1. a-SiCaON (32 at.% Si, 4 at.% Ca, 56.4 at.% O and 7.7 at.% N): ML-r2SCAN with HSE06's shift (remark: a learned potential made the glass; this method failed a lab check) predicted band gap energy by the Tauc method 6.16 eV
2. In$_{0.125}$Al$_{0.875}$As$_{0.75}$P$_{0.25}$/Zn$_x$Mg$_{1-x}$Se (x = 0.9375) interface, coherently strained to (110)-oriented GaAs: ML-HSE06 with spin–orbit coupling (remark: this method failed a lab check) ΔE$_v$ (In$_{0.125}$Al$_{0.875}$As$_{0.75}$P$_{0.25}$ relative to Zn$_{0.9375}$Mg$_{0.0625}$Se) 0.56 eV
3. La (Fm$\bar{3}$m, no. 225), dilute Ta impurity: ML-r²SCAN impurity solution energy relative to its pure element 1.52 eV
4. a-Si-Se-Ge-Sb (32 at.% Se, 17 at.% Ge and 7 at.% Sb, balance Si): ML-r2SCAN+D3 (remark: a learned potential made the glass) formation energy per atom (ΔE$_f$) -0.14 eV per atom
5. RaSi$_2$P$_2$ (P4$_2$mc, no. 105), Te$_\text{P}$ defect: ML-r2SCAN+rVV10 with HSE06 band edges (remark: further charges may be stable) (+1/0) CTL above the VBM 1.38 eV
6. K$_2$CdTiSe$_4$ (I$\bar{4}$2m, no. 121): ML-r²SCAN incompressibility 25.1 GPa
7. AgAuF$_4$(100) on top of LaRh$_2$(100): ML-r2SCAN+rVV10 (remark: this method failed a lab check) interface separation energy 3.75 J/m2
8. a-Te-Sb-S (21 at.% Sb and 3 at.% S, balance Te): ML-r2SCAN+D3 (remark: a learned potential made the glass) formation energy per atom (ΔE$_f$) 0.04 eV per atom